Surrogate-model predictions

estimated r2SCAN+rVV10 predicts that Fm-3m DyH2(111) on R-3 BaSnF6(11-20) (remark: this method failed a lab check: work of separation) has a work of separation per unit area of 1.9 J/m².
estimated r2SCAN+rVV10 gives P-3m1 CaMg2N2(0001) on I4/m CsAgO(110) a work of separation per unit area of 0.5 J/m².